crystal & space group & method & remark & ω$_{max}$(Γ) [cm⁻¹] \\
\hline
LuS$_2$ & C2/m, #12 & ML-r2SCAN+rVV10 & without LO-TO splitting & 487 \\
CNaO₂ & P31m & ML-DFT (r2SCAN) & without LO-TO splitting & 1670 \\
Tl2PtS3 & P21/m & ML-r2SCAN+rVV10 & without LO-TO splitting & 351 \\
Dy3AgSnS7 & P63 & ML-DFT (r2SCAN) & without LO-TO splitting & 389 \\
Ca$_2$GdGaSe$_5$ & P2$_1$/m, #11 & ML-r2SCAN+rVV10 & without LO-TO splitting & 293 \\
sodium nitrate & Pnma, #62 & ML-DFT (r2SCAN) & without LO-TO splitting & 1486 \\
Nd$_5$AgTe$_4$ & I4/m, #87 & ML-DFT (r2SCAN) & without LO-TO splitting & 159 \\
Li2MnGeO4 & Pmn21 & ML-r2SCAN+U & without LO-TO splitting & 749 \\
YO$_4$ & P2$_1$/c, #14 & ML-r2SCAN+rVV10 & without LO-TO splitting & 1409 \\
BaF$_2$·2H$_2$O & C2/c, #15 & ML-DFT (r2SCAN) & without LO-TO splitting & 3582 \\
K$_7$SrBi$_2$B$_{15}$O$_{30}$ & R32, #155 & ML-DFT (r2SCAN) & without LO-TO splitting & 1536 \\
molybdenum pentachloride & P$\bar{1}$, #2 & ML-r2SCAN+U+rVV10 & without LO-TO splitting & 408 \\
TlIn3Sb2TeSe10 & I-4 & ML-DFT (r2SCAN) & without LO-TO splitting & 231 \\
Ag$_5$Pr$_4$Ge$_4$O$_{16}$F & I$\bar{4}$, #82 & ML-DFT (r2SCAN) & without LO-TO splitting & 781 \\
La$_3$FeBiO$_7$ & I4mm, #107 & ML-r2SCAN+U & without LO-TO splitting & 574 \\
Ba$_{10}$ZnCuO$_{12}$ & Cmc2$_1$, #36 & ML-DFT (r2SCAN) & without LO-TO splitting & 513 \\
Mg$_2$MoO$_4$ & Fd$\bar{3}$m, #227 & ML-r2SCAN+U & without LO-TO splitting & 759 \\
Mg$_2$Ta$_2$O$_7$ & Ima2, #46 & ML-DFT (r2SCAN) & without LO-TO splitting & 916 \\
Co$_6$P$_9$IrPt$_4$ & P2/c, #13 & ML-DFT (r2SCAN) & without LO-TO splitting & 468 \\
CoP & I41md & ML-DFT (r2SCAN) & without LO-TO splitting & 449 \\
Mg$_2$VN$_3$ & Cmc2$_1$, #36 & ML-DFT (r2SCAN) & without LO-TO splitting & 879 \\
Sc$_4$CPS$_2$ & P2/m, #10 & ML-DFT (r2SCAN) & without LO-TO splitting & 484 \\
Nb$_2$GeO$_6$ & P4$_2$/mnm, #136 & ML-hybrid DFT (HSE06) & without LO-TO splitting & 828 \\
Sc6HgSb4S6 & Imm2 & ML-DFT (r2SCAN) & without LO-TO splitting & 340 \\
PdZn & P4/mmm, #123 & ML-DFT (r2SCAN) & without LO-TO splitting & 202 \\
Ni$_2$MnGe$_2$O$_7$ & P2$_1$, #4 & ML-r2SCAN+U & without LO-TO splitting & 824 \\
SrAg$_2$ZrSe$_4$ & I222, #23 & ML-DFT (r2SCAN) & without LO-TO splitting & 257 \\
GeRu$_2$As$_2$ & I4/mmm, #139 & ML-DFT (r2SCAN) & without LO-TO splitting & 283 \\
NaCaGaN$_2$ & P2$_1$/c, #14 & ML-DFT (r2SCAN) & without LO-TO splitting & 599 \\
MnTiV2O6 & P21/c & ML-r2SCAN+U & without LO-TO splitting & 697 \\
ZnBi$_2$O$_4$ & P4$_2$/mbc, #135 & ML-HSEsol & without LO-TO splitting & 691 \\
CdIn2Cl8 & C2/m & ML-r2SCAN+rVV10 & without LO-TO splitting & 346 \\